These calculated values have been blurred a little, so none is exact.

If approximate r2SCAN is used for the a-HfO2–crystalline Mo3TaN4 interface, interfacial oxygen 4.5 nm⁻² (remark: a learned potential made the glass), the resulting unrelaxed interfacial separation energy per unit area is 4.28 J m-2.
This section concerns the a-SiO2–Lu3Ti interface (remark: a learned potential made the glass), whose unrelaxed interfacial separation energy per unit area in approximate r2SCAN is about 3.63 J m-2.
The approximate r2SCAN+rVV10 prediction for the unrelaxed separation energy per unit area of the As(0001)/1L-h-BN contact is about 0.23 J m-2.
The table lists the approximate r2SCAN unrelaxed interfacial separation energy per unit area for the a-SiO2–Cu3Ru interface (remark: a learned potential made the glass) as 0.0 J m-2.
Question: For largely disordered Tl3Ru on amorphous Al2O3 with 7 O/nm² between them (remark: a learned potential made the glass), what is the unrelaxed interfacial separation energy per unit area in approximate r2SCAN? Answer: 2.21 J m-2.
For SbSr on amorphous Al2O3 (remark: a learned potential made the glass), the unrelaxed interfacial separation energy per unit area expected from approximate r2SCAN is 1.21 J m-2.
